Output of a DFT surrogate for real and hypothetical materials:

tetragonal Pr$_2$Be$_2$CO$_7$ [P$\bar{4}$2$_1$m, no. 113] was studied in ML-r2SCAN, where its electronic dielectric constant equals 3.53. rhombohedral Tl$_6$TeSe$_6$ [R$\bar{3}$, no. 148] was studied in ML-r2SCAN, where its electronic dielectric constant equals 14.2. Within ML-HSE06, monoclinic C$_{16}$H$_{14}$O$_2$ [P2$_1$, no. 4] is found to have an electronic dielectric constant of 3.00. monoclinic SrSb$_2$S$_4$ [Cc, no. 9] was studied in ML-HSE06, where its electronic dielectric constant equals 7.03. triclinic Lu$_6$Si$_2$C$_4$O$_{21}$ [P1, no. 1] was studied in ML-r2SCAN, where its electronic dielectric constant equals 3.26. Within ML-HSEsol, orthorhombic BaPbHf$_2$Se$_2$S$_4$ [Pmn2$_1$, no. 31] is found to have an electronic dielectric constant of 8.1. Within ML-r2SCAN, monoclinic Al$_8$In$_{16}$Sb$_3$As$_{21}$ [P2$_1$/c, no. 14] is found to have an electronic dielectric constant of 11.3. trigonal AcAlWO$_6$ [P312, no. 149] was studied in ML-r2SCAN, where its electronic dielectric constant equals 4.01. Within ML-HSE06, trigonal CoVAsO$_6$ [P$\bar{3}$1c, no. 163] is found to have an electronic dielectric constant of 5.62. Within ML-r2SCAN, monoclinic Hg$_3$TeS$_2$ [C2, no. 5] is found to have a high-frequency dielectric constant ε$_∞$ (r2SCAN) of 8.8. Within ML-r²SCANh, cubic Tl$_2$Co$_2$O$_7$ [Fd$\bar{3}$m, no. 227] is found to have an electronic dielectric constant of 10.6. Within ML-r2SCAN, tetragonal BaY$_2$RaO$_5$ [P4/mbm, no. 127] is found to have an electronic dielectric constant of 4.17.